ML estimates (not first-principles results)

Ta2B on AlGaN2(000-1) by ML-r²SCAN with HSE06 band edges (remark: this method failed a lab check) => electron barrier 1.20 eV